Estimates for ideal, clean interfaces

R32 Ni<sub>3</sub>Se<sub>2</sub>(01-12)/I4/mmm WSi<sub>2</sub>(001) interface by ML-estimated r2SCAN+rVV10 → work of separation 1.21 J/m²
P6/mmm MgB2(10-10) on P63/mcm Mn5Ge3(10-10) by ML-estimated r2SCAN+rVV10 → work of separation 2.81 J/m²
P6<sub>3</sub>/mmc Tm(0001)/I4<sub>1</sub>/amd YSi<sub>2</sub>(001) interface by ML-estimated r2SCAN+rVV10 → work of separation 3 J/m²
Pbcn FeAl<sub>3</sub>Si<sub>2</sub>(001)/Fm-3m TbTe(100) interface by ML-estimated r2SCAN+rVV10 → work of separation 1.5 J/m²
P6<sub>3</sub>/mmc Zr<sub>2</sub>InN(10-10)/R-3m As(0001) interface by ML-estimated r2SCAN+rVV10 → work of separation 1.19 J/m²
Ba(110) on Si-ended Ti3SiC2(0001) (312 MAX structure) by ML-estimated r2SCAN+rVV10 (remark: this method has passed no lab check, and failed one on pairs that react) → work of separation 2.35 J/m²
La(001) bonded to α-MoB-structured WB(110) by ML-estimated r2SCAN+rVV10 (remark: this method has passed no lab check, and failed one on pairs that react) → work of separation 2.91 J/m²
P2<sub>1</sub>/c Pd<sub>7</sub>Se<sub>2</sub>(001)/Pnma IrGe(011) interface by ML-estimated r2SCAN+rVV10 → work of separation 2.53 J/m²
P6/mmm YSi<sub>2</sub>(10-11)/Pnma MoO<sub>3</sub>(100) interface by ML-estimated r2SCAN+rVV10 (remark: this method failed a lab check: work of separation) → work of separation 1.61 J/m²
P42/mnm MoO2(001) on Pm-3m TbZn(110) by ML-estimated r2SCAN+rVV10 → work of separation 3.18 J/m²
Pnma Pt<sub>2</sub>Ge<sub>3</sub>(001)/I4/mmm Pt<sub>2</sub>Si(100) interface by ML-estimated r2SCAN+rVV10 → work of separation 2.22 J/m²
R-3m LiPb(11-20)/P-3m1 Ti<sub>2</sub>O(0001) interface by ML-estimated r2SCAN+rVV10 → work of separation 2.16 J/m²
P4<sub>2</sub>/mnm ZnSb<sub>2</sub>O<sub>6</sub>(100)/Fm-3m PbTe(110) interface by ML-estimated r2SCAN+rVV10 → work of separation 0.92 J/m²
P6<sub>3</sub>/mmc Co(0001)/P3<sub>1</sub>21 GaAsO<sub>4</sub>(0001) interface by ML-estimated r2SCAN+rVV10 (remark: this method failed a lab check: work of separation) → work of separation 1.63 J/m²
Pm-3m SrHg(111) on P-3m1 HfSe2(0001) by ML-estimated r2SCAN+rVV10 (remark: this method failed a lab check: work of separation) → work of separation 1.04 J/m²
P6/mmm NbAu2(11-20) on Fd-3m C(100) by ML-estimated r2SCAN+rVV10 (remark: this method failed a lab check: work of separation) → work of separation 3.29 J/m²
R-3m GaGeTe(0001)/P-3m1 Nd<sub>2</sub>O<sub>2</sub>S(0001) interface by ML-estimated r2SCAN+rVV10 → work of separation 0.41 J/m²
P6<sub>3</sub>mc BeO(10-10)/Pnma GeSe(100) interface by ML-estimated r2SCAN+rVV10 → work of separation 0.39 J/m²
Im-3m Ta(110)/Pm-3m KTaO<sub>3</sub>(110) interface by ML-estimated r2SCAN+rVV10 (remark: this method failed a lab check: work of separation) → work of separation 2 J/m²
Pnma Ca<sub>2</sub>GeO<sub>4</sub>(100)/P4<sub>1</sub>2<sub>1</sub>2 TeO<sub>2</sub>(110) interface by ML-estimated r2SCAN+rVV10 → work of separation 0.84 J/m²
R-3m PtCoO2(01-12) on P63/mmc Zr3Al3C5(0001) by ML-estimated r2SCAN+rVV10 → work of separation 3.18 J/m²
Pm-3m YbHg(110)/Fm-3m Mg<sub>2</sub>Si(110) interface by ML-estimated r2SCAN+rVV10 (remark: this method failed a lab check: work of separation) → work of separation 1.63 J/m²
I4/mcm Mo<sub>2</sub>B(001)/Pm-3m NbIr<sub>3</sub>(100) interface by ML-estimated r2SCAN+rVV10 → work of separation 6.58 J/m²
R-3m PtTe(0001)/P6<sub>3</sub>/m Nb<sub>3</sub>Se<sub>4</sub>(11-20) interface by ML-estimated r2SCAN+rVV10 → work of separation 0.4 J/m²
Fd-3m Bi2Ru2O7(111) on P-3m1 CaZn2As2(0001) by ML-estimated r2SCAN+rVV10 (remark: this method failed a lab check: work of separation) → work of separation 0.92 J/m²
Sc(0001) on TaN(10−11) (ε-TaN structure) by ML-estimated r2SCAN+rVV10 (remark: this method has passed no lab check, and failed one on pairs that react) → work of separation 4.05 J/m²
I4/mmm Gd<sub>2</sub>BiO<sub>2</sub>(101)/Fm-3m PtIn<sub>2</sub>(111) interface by ML-estimated r2SCAN+rVV10 → work of separation 1.02 J/m²
P-1 HfZrO<sub>4</sub>(110) [baddeleyite (110)]/Fm-3m MnS(100) interface by ML-estimated r2SCAN+rVV10 → work of separation 1.28 J/m²
P42/mnm MgH2(100) on P-3m1 Ag2BaS2(0001) by ML-estimated r2SCAN+rVV10 → work of separation 0.59 J/m²
P4/mmm TiAl(001) on Pnma HfSi(001) by ML-estimated r2SCAN+rVV10 → work of separation 3.5 J/m²
P4/nmm BaHI(001)/I4/mmm CaO<sub>2</sub>(001) interface by ML-estimated r2SCAN+rVV10 → work of separation 0.22 J/m²
I-4 Zr3Te(101) on P6/mmm HfB2(0001) by ML-estimated r2SCAN+rVV10 → work of separation 5.27 J/m²